Rough figures, taken from calculations and perturbed at random

At the approximate HSE06 hybrid DFT level, substitutional Si on the As site complexed with a missing As atom in ZB gallium arsenide (remark: v_As can rearrange into a lower defect) shows a binding energy (positive if they attract) (Si_As(-1) + v_As(-1) → Si_As–v_As(-2)) of -0.46 eV.

At the approximate HSE06 hybrid DFT level, substitutional Ge on the Al site complexed with substitutional Y on the Al site in 2H-aluminum nitride (remark: the host may rearrange around Ge_Al–Y_Al(-2); some electrons of Ge_Al–Y_Al(-2) may be the host's own; a lower state of Ge_Al–Y_Al(-2) may be missing) shows a binding energy (positive if they attract) (Ge_Al(-1) + Y_Al(0) + e⁻ → Ge_Al–Y_Al(-2)) of 0.51 eV.

According to approximate HSE06 hybrid DFT, substitutional Ca on the Zr site complexed with substitutional Sc on the Zr site in monoclinic zirconia in No. 14 (remark: the host may rearrange around Ca_Zr–Sc_Zr(-1); the host may rearrange around Ca_Zr(0)) has a binding energy (positive if they attract) (Ca_Zr(0) + Sc_Zr(-1) → Ca_Zr–Sc_Zr(-1)) of 0.16 eV.

According to approximate HSE06 hybrid DFT, substitutional N on the O site complexed with a missing La atom in rhombohedral lanthanum aluminate in No. 167 has a binding energy (positive if they attract) (N_O(0) + v_La(-3) → N_O–v_La(-3)) of 0.2 eV.

According to approximate r2SCAN meta-GGA, Fe migration by the interstitial mechanism in Si3N4 in P63/m (β-phase, charge 0, unpaired electrons: 2) has a migration barrier (along [0 0 1]) of 0.54 eV.

At the approximate HSE06 hybrid DFT level, substitutional W on the Hf site complexed with substitutional Y on the Zr site in monoclinic HZO in No. 7 (atomically ordered alloy) shows a transition level above valence band (0/-1) of 3.49 eV.

At the approximate HSE06 hybrid DFT level, Sn on Ga's site next to interstitial O in InGaZnO4 in P2/m (an ordered alloy) (remark: Sn_Ga–O_i(+1) is lower with its parts further apart) shows a transition level above valence band (+1/-1) of 2.09 eV.

According to approximate HSE06 hybrid DFT, F on O's site next to N on O's site in θ-Al2O3 in C2/m has a binding energy (positive if they attract) (between neutral defects) of 5 eV.

According to approximate HSE06 hybrid DFT, substitutional Ba on the Hf site complexed with substitutional Ca on the Hf site in monoclinic hafnium oxide (remark: the host may rearrange around Ba_Hf–Ca_Hf(0); the host may rearrange around Ba_Hf(0); the host may rearrange around Ca_Hf(0)) has a binding energy (positive if they attract) (Ba_Hf(0) + Ca_Hf(0) → Ba_Hf–Ca_Hf(0)) of 2.27 eV.

According to approximate HSE06 hybrid DFT, C on Ge's site next to interstitial H in diamond-cubic Ge in Fd-3m has a binding energy (positive if they attract) (Fermi level at the conduction band's bottom) of 1.49 eV.

At the approximate HSE06 hybrid DFT level, substitutional Te on the P site complexed with H in an interstitial position in zinc-blende gallium phosphide in No. 216 shows a binding energy (positive if they attract) (Te_P(+1) + H_i(-1) → Te_P–H_i(0)) of 1.1 eV.

At the approximate HSE06 hybrid DFT level, Cr hopping between interstitial positions in rock-salt magnesium oxide (triply positive, unpaired electrons: 3) (remark: 1 of the search's elastic bands or relaxations gave no result, which could hide a lower path; In r2SCAN a form with the displaced host atom further from the guest, or the host further rearranged, lies up to 0.8 eV below the lowest compact form) shows a migration barrier (in all three dimensions) of 1.74 eV.

At the approximate HSE06 hybrid DFT level, substitutional N on the O site complexed with substitutional N on the O site in monoclinic gallium oxide shows a binding energy (positive if they attract) (N_O(-1) + N_O(-1) → N_O–N_O(-2)) of -0.49 eV.

At the approximate HSE06 hybrid DFT level, As on C's site next to P on C's site in C in Fd-3m (remark: As_C–P_C(0) has rearranged away from the named sites; the host may rearrange around As_C–P_C(0)) shows a binding energy (positive if they attract) (between neutral defects) of 1.75 eV.

At the approximate r2SCAN meta-GGA level, Ta hopping between interstitial positions in zinc-blende boron nitride (doubly positive, unpaired electrons: 1) shows a migration barrier (in all three dimensions) of 2.69 eV.

At the approximate HSE06 hybrid DFT level, Hf on Si's site next to P on Si's site in α-quartz SiO2 in P3221 (remark: Hf_Si–P_Si(-1) has rearranged away from the named sites; the host may rearrange around Hf_Si–P_Si(-1)) shows a binding energy (positive if they attract) (Hf_Si(0) + P_Si(-1) → Hf_Si–P_Si(-1)) of 1.35 eV.

According to approximate HSE06 hybrid DFT, H in an interstitial position complexed with H in an interstitial position in 2H-tungsten diselenide has a binding energy (positive if they attract) (H_i(0) + H_i(0) → H_i–H_i(0)) of 1.39 eV.

According to approximate r2SCAN meta-GGA, Ge hopping between interstitial positions in fluorite-type calcium fluoride (doubly positive) (remark: r2SCAN's barrier changed by -0.34 eV from the smaller supercell to the larger, so it may not be converged in the cell's size) has a migration barrier (in all three dimensions) of 1.76 eV.

According to approximate r2SCAN meta-GGA, the Zr–vacancy pair moving on the Ni sublattice in orthorhombic nickel monosilicide has a migration barrier (along [0 1 0]) of 1.4 eV.

At the approximate r2SCAN meta-GGA level, C hopping between interstitial positions in cuprite cuprous oxide (net charge 0) (remark: In r2SCAN the search met a form with two or more host atoms on other elements' sites, 1.3 eV under the path's top) shows a migration barrier (in all three dimensions) of 1.41 eV.

According to approximate HSE06 hybrid DFT, Cd on Ga's site next to P on N's site in wurtzite GaN in P63mc (remark: Cd_Ga–P_N(+5) can rearrange into a lower defect; Cd_Ga–P_N(+5) may not be converged; Cd_Ga–P_N can rearrange into a lower defect) has a binding energy (positive if they attract) (Fermi level at the valence band's top) of 2.75 eV.

At the approximate HSE06 hybrid DFT level, substitutional Ga on the Si site complexed with a missing Si atom in 4H-silicon carbide (remark: Ga_Si–v_Si(-1) can rearrange into a lower defect; Ga_Si–v_Si can rearrange into a lower defect) shows a transition level above valence band (-1/-2) of 2.14 eV.

At the approximate HSE06 hybrid DFT level, substitutional Zr on the Sc site complexed with a missing O atom in cubic scandium oxide in No. 206 shows a binding energy (positive if they attract) (Zr_Sc(+1) + v_O(+2) → Zr_Sc–v_O(+3)) of -1 eV.

According to approximate HSE06 hybrid DFT, substitutional Al on the Y site complexed with substitutional Hf on the Y site in cubic yttrium oxide has a binding energy (positive if they attract) (Al_Y(-1) + Hf_Y(0) → Al_Y–Hf_Y(-1)) of 0.36 eV.

At the approximate r2SCAN meta-GGA level, W migration by the interstitial mechanism in Y3Al5O12 in Ia-3d (garnet, charge +2, unpaired electrons: 2) shows a migration barrier (in all three dimensions) of 0.95 eV.

At the approximate HSE06 hybrid DFT level, C on S's site next to Ta on W's site in 2H-WS2 in P63/mmc shows a binding energy (positive if they attract) (Fermi level at the conduction band's bottom) of -0.39 eV.

At the approximate HSE06 hybrid DFT level, substitutional N on the O site complexed with H in an interstitial position in bixbyite indium oxide in No. 206 (remark: N_O–H_i(+6) is lower with its parts further apart; N_O–H_i(+6) may not be converged; N_O–H_i(+4) may not be converged; the host may rearrange around N_O–H_i(+6)) shows a transition level below conduction band (+6/+4) of 2.43 eV.

At the approximate HSE06 hybrid DFT level, substitutional Si on the Ge site complexed with a missing Ge atom in rutile germanium dioxide in No. 136 (remark: Si_Ge–v_Ge(+2) can rearrange into a lower defect; Si_Ge–v_Ge can rearrange into a lower defect; v_Ge(0) can rearrange into a lower defect; the host may rearrange around v_Ge(0); v_Ge can rearrange into a lower defect) shows a binding energy (positive if they attract) (Si_Ge(0) + v_Ge(0) + 2 h⁺ → Si_Ge–v_Ge(+2)) of 0.22 eV.

According to approximate r2SCAN meta-GGA, the Li–vacancy pair moving on the Cd sublattice in zinc-blende cadmium telluride (triply negative) (remark: The guest and the vacancy have formal charges of one sign, so they may repel, and be kept together only by the definition) has a migration barrier (in all three dimensions) of 1.04 eV.

According to approximate r2SCAN meta-GGA, Pt migration by the vacancy mechanism in TaN in P-6m2 (WC-type, on Ta's site, paired with a vacancy of Ta) has a migration barrier (within the (0 0 1) plane) of 3.73 eV.

According to approximate HSE06 hybrid DFT, substitutional F on the O site complexed with substitutional Ti on the Hf site in hafnon (hafnium silicate) has a binding energy (positive if they attract) (F_O(+1) + Ti_Hf(-1) → F_O–Ti_Hf(0)) of 1.22 eV.